Estimates, from a fitted model

Columns: ML-estimated linear thermal expansion coefficient [10⁻⁶/K]; ML-estimated formation energy [eV per atom]; ML-estimated total thermal conductivity [W/(m K)]; ML-estimated bulk modulus B [GPa]
VSiH₆NO₆: 17.6, -1.52, 1.72, 43.2
Y₄Mn₃Cd₃Sn₆O₂₄: 8.6, -2.40, 2.54, 163
MgHf₂C: 7.5, -0.59, 27.7, 117
PrOs₁.₉Si₁.₁C: 7.4, -0.51, 12.9, 185
tetragonal KFeAs (space group P4/nmm): 23.3, -0.40, 5.1, 35.4
Ni₀.₉₄Cr₀.₀₆WO₄: 8.6, -1.97, 4.15, 172
Zr₅Cu₂Si: 10.2, -0.46, 9.7, 117
Li₄Sc₃SbO₉: 14.8, -2.91, 2.49, 112
Co₀.₁₇Mg₀.₈₃O: 11.6, -2.77, 9.2, 162
BiSbPdO6: 6.9, -1.16, 4.32, 135
Cu0.8Ag0.2: 16.3, 0.03, 276, 132
V₆Si₂Rh: 8.7, -0.51, 10.8, 199
Yb₀.₃Co₄Bi₀.₉₈Sb₁₁.₀₂: 11.1, -0.19, 3.55, 93
hexagonal Zr₂CO₀.₀₄Se₀.₉₆ (space group P6₃/mmc): 9.2, -1.43, 22.6, 167
Cd₀.₉₅Mg₀.₀₅: 29.5, -0.01, 61, 47.1
Pd₀.₉₄Pt₀.₀₆: 11.7, -0.02, 63, 200